These calculated values have been blurred a little, so none is exact

approximate HSE gives Si<sub>In</sub>-Va<sub>As</sub> in CuAu-I ordered In<sub>0.5</sub>Ga<sub>0.5</sub>As (an ordered alloy) (remark: the host may rearrange around Si_In–v_As(0)) a transition level above valence band (+2/0) of 0.5 eV.
approximate HSE gives Mo<sub>In</sub>-Va<sub>In</sub> in cubic indium oxide (remark: the host may rearrange around Mo_In–v_In(+3)) a binding energy (positive if they attract) (Mo_In(+3) + v_In(0) → Mo_In–v_In(+3)) of 0.95 eV.
approximate HSE predicts that In<sub>Cd</sub>-Va<sub>Cd</sub> in CdTe (cadmium telluride) has a binding energy (positive if they attract) (In_Cd(+1) + v_Cd(-2) → In_Cd–v_Cd(-1)) of 0.58 eV.
approximate HSE predicts that Sn on Ge's site next to Sn on Ge's site in zinc-blende SiGe [F-43m] (an ordered alloy) (remark: Sn_Ge–Sn_Ge(0) can rearrange into a lower defect; Sn_Ge(0) can rearrange into a lower defect) has a binding energy (positive if they attract) (between neutral defects) of -0.15 eV.
approximate HSE predicts that Ti<sub>Ga</sub>-O<sub>i</sub> in monoclinic gallium oxide has a binding energy (positive if they attract) (Ti_Ga(+1) + O_i(0) → Ti_Ga–O_i(+1)) of 0.22 eV.
approximate HSE gives Hf<sub>Si</sub>-P<sub>Si</sub> in quartz (silica) [P3<sub>2</sub>21] (remark: Hf_Si–P_Si(-1) has rearranged away from the named sites; the host may rearrange around Hf_Si–P_Si(-1)) a transition level below conduction band (+1/-1) of 1.85 eV.
approximate HSE predicts that Va<sub>S</sub>-Va<sub>S</sub> in zinc-blende ZnS has a transition level above valence band (+4/+2) of 0.7 eV.
approximate HSE gives C<sub>N</sub> in AlN (aluminum nitride) (remark: C_N(+4) may not be converged) a transition level above valence band (+4/+1) of -0.13 eV.